ML estimates for materials that may not exist

Calculations on the Zr-Ru-Pd-Al compound ZrRu$_2$PdAl$_2$ [Amm2] with ML-r2SCAN yield a formation energy from the elements of -0.75 eV/atom.
Calculations on InTe2Pd5Au8 [R-3m] with ML-r2SCAN+rVV10 yield a shear elastic modulus of 22.4 GPa.
Calculations on a dilute Ga solute in face-centered cubic platinum with ML-r2SCAN yield an enthalpy of solution from the pure element of -1.84 eV.
Calculations on SrFeO(BO$_3$) [Pnma] with ML-r2SCAN+U yield a hole eff. mass of 2.75 m0.